Output of a DFT surrogate for possibly hypothetical materials (not calculations)

[ML-r²SCAN+rVV10] C14H18O10S2 (P-1, no. 2): shear modulus = 7.1 GPa
[ML-r2SCAN] Al–Si–O–N glass (35.2 at.% Al, 8.3 at.% Si, 31.1 at.% O and 25.5 at.% N) (remark: a learned potential made the glass): static dielectric constant ε_0 = 9.1
[ML-HSE06] FeGeNaO4 (Imma, no. 74): heat of formation = -1.75 eV atom⁻¹
[ML-r2SCAN] crystalline AlNb/amorphous HfO2 interface, with 4.5 interfacial O atoms per nm² (remark: a learned potential made the glass; this method failed a lab check): EWF = 3.88 eV
[ML-r²SCAN with HSE06 band edges] Al2As2Ga2O9 (Pbam, no. 55), Mg on the Al site (Mg(Al)) (remark: further charges may be stable): ε(0/1-) − E_v = 1.35 eV
[ML-r2SCAN] As10CaLa3Sc2(111) surface (Pmmn, no. 59): vacuum work function = 3.98 eV
[ML-r²SCAN and r²SCAN+rVV10] CsDySe2 (R-3m): total (electronic + ionic) dielectric constant = 11.7
[ML-r2SCAN] AuRe/amorphous Al2O3 interface (remark: a learned potential made the glass; this method failed a lab check): EWF = 4.68 eV
[an ML model of a dielectric-dependent hybrid with spin–orbit coupling] β-(Al0.625Ga0.375)2O3/β-Al1.25In0.25Ga0.5O3 heterojunction on a (010) β-Al1.5In0.5O3 substrate (remark: this method failed a lab check): conduction band offset E_c(second layer) − E_c(first layer) = -0.57 eV
[ML-r2SCAN] Pt12Si5 (I4/m, no. 87): plasma frequency ω_p = 3.35 eV
[ML-r2SCAN] amorphous Si58Co42 oxynitride with 6% N (remark: a learned potential made the glass): static dielectric constant ε_0 = 6.35
[ML-r2SCAN] Cd3Pb on amorphous ZrO2 (remark: a learned potential made the glass): ideal work of separation with unrelaxed surfaces = 0.41 J/m2
[ML-r²SCAN+rVV10 with HSE06 band edges] Nb(110) on a KBrO3(11-20) substrate (remark: this method failed a lab check): electron Schottky barrier = 1.88 eV
[ML-r²SCAN+rVV10] GeLuSe3(0001) surface (P-31c, no. 163): surface energy γ = 0.12 J/m2
[ML-r2SCAN] InSc2Re (P4/nmm): bulk modulus = 97 GPa
[ML-r2SCAN] ordered LaMg2.5Zn1.5 (Ibam, no. 72): plasma frequency ω_p = 3.21 eV